Rough figures, taken from calculations and perturbed at random.

In this work, the hole barrier from the lower sheet into the upper for a PtSeTe/Mo₀.₅W₀.₅Se₂ heterobilayer (remark: this method failed a lab check: barrier for holes) at the approximate r2SCAN+rVV10 with HSE06 band edges level is -0.94 eV.
The segregation energy (from the interior of Si0.5Ge0.5) that approximate HSE assigns to the Si₀.₅Ge₀.₅/Si(001) heterostructure with an interfacial Ge or Si atom replaced by Zn (1.69×10¹⁴ atoms/cm²) (remark: the alloy is an ordered stand-in) is 0.12 eV.
With exchange and correlation described by approximate r2SCAN with HSE06 band edges, the electron barrier for Ge (001) covered by Ag₃Sb (remark: this method failed its lab check) is about 0.37 eV.
The short answer is that the approximate HSE06 with spin–orbit coupling shift of the electron barrier for substitutional Al on Si site 3 (4 Ti and 2 Si neighbors) in layer 1 of the a-Ti₀.₅₀Si₀.₅₀/Si interface (sample 6) is 0.2 eV.
Turning to Rh-vacancy-assisted migration of Rh-site In in rhodium metal, the approximate r²SCAN solute-vacancy binding energy (positive if they attract) amounts to 0.3 eV.
Using approximate r²SCAN, we find that the vacancy formation energy for Ru-vacancy-assisted migration of Ru-site Zr in ruthenium metal is about 3.1 eV.
Method: approximate HSE; property: transition level below conduction band (+2/0); structure: P on Si's site next to interstitial H in HfSiO4 (I41/amd); value: 2.29 eV.
System: rhombohedral PtTe (0001) on top of tetragonal PtS (101) (remark: this method failed a lab check: work of separation); functional: approximate r2SCAN+rVV10; work of separation: about 0.7 J/m².
The binding energy (positive if they attract) (Ge_La(-1) + H_i(-1) → Ge_La–H_i(-2)) for substitutional Ge on the La site paired with an interstitial H atom in A-lanthana (remark: the host may rearrange around Ge_La–H_i(-2)), according to approximate HSE, is about 0.3 eV.
In approximate r²SCAN, the upper bound on the migration barrier (in all three dimensions) associated with Cl hopping between interstitial positions in β-gallium(III) oxide (No. 12, q=-1) is 2.6 eV.
